# Machine-learning estimates for real and hypothetical materials

We ran ML-r²SCAN on Pd3AgZn6Cs9F30 [#143] and found that its me* along c is 17 m₀.
When C18H48Ge5 [R3] is calculated with ML-r2SCAN+rVV10, the me* along c is 0.8 m₀.